Estimates, from a fitted model

Columns: ML-estimated formation energy [eV/atom]; ML-estimated highest zone-center phonon frequency [cm⁻¹]
AlO = -2.82 710
OsSn2 = -0.01 200
HfCl<sub>2</sub> = -1.79 330
Cs<sub>2</sub>B<sub>2</sub>H<sub>2</sub>O<sub>5</sub> = -2.13 2600
TaCoO₄ = -2.32 880
GaCuO = -1.05 600
CdCo<sub>2</sub>O<sub>4</sub> = -1.35 660
CuCeO2 = -2.59 620
K<sub>3</sub>P<sub>9</sub>WN<sub>18</sub> = -0.65 1400
Na<sub>8</sub>TeN<sub>2</sub> = -0.38 410
CaCu2(BO3)2 = -2.17 1400
GeC = 0.12 770
BaZrTeO<sub>6</sub> (P312) = -2.62 700
K<sub>2</sub>MnBr<sub>4</sub> = -1.72 190
CuRh = 0.03 230
V<sub>3.7</sub>Ge<sub>0.3</sub> (Pm-3n) = -0.15 330
LiMo<sub>2</sub>O<sub>8</sub>Pr = -2.53 930
Cs2ReBr6 = -1.27 230
RbSrIO = -2.22 360
Mg3SnO = -1.28 360
RbC<sub>3</sub> = 0.12 2400
ErAlH<sub>6</sub> = -0.29 1700
Pt<sub>2</sub>F = -0.37 320
RuSi<sub>2</sub> = -0.50 490
CoSn<sub>2</sub>O<sub>6</sub> = -1.62 750
LaCl<sub>3</sub>O<sub>12</sub> = -0.70 1200
Ba2Zn13Sb6P4 = -0.38 270
CeSSe = -2.01 300
Nb<sub>5</sub>Pb<sub>3</sub> = -0.04 230
H<sub>2</sub>LiOP = -1.00 2400
TbHf<sub>2</sub>Cu<sub>3</sub> = -0.21 190
CeK<sub>2</sub>LiCl<sub>6</sub> (Fm-3m) = -2.44 290